# Output of a DFT surrogate for known or invented materials

| crystal | symmetry | case | method | remark | (-/0) level relative to the valence band maximum [eV] |
|---|---|---|---|---|---|
| BrF₃Th | Pnma, No. 62 | fluorine vacancy (V_{F}) | ML-HSE06 hybrid DFT | further charges may be stable | 4.59 |
| ordered In₀.₅Ga₀.₅N | I4̄2d, No. 122 | chromium atom occupying a gallium lattice site (Cr_{Ga}) | ML-r2SCAN with HSE06 band edges | further charges may be stable | 2.03 |
| Ag2MgGeO4 | I-4 | Al on Ge's site | ML-HSE06 hybrid DFT | further charges may be stable | 0.67 |
| Al₂As₃In | Cc, No. 9 | arsenic vacancy (V_{As}) | ML-r2SCAN+rVV10 with HSE06 band edges | further charges may be stable | 1.04 |